Estimated by a model fitted to DFT

Calculations on the nearest-neighbour pair of the Zn_Al substitutional defect and the Sn-on-Al substitution in theta-Al2O3 with ML-predicted HSE06 yield a stabilization energy of the pair in Sn_Al(+1) + Zn_Al(0) → Sn_Al–Zn_Al(+1) of 0.08 eV.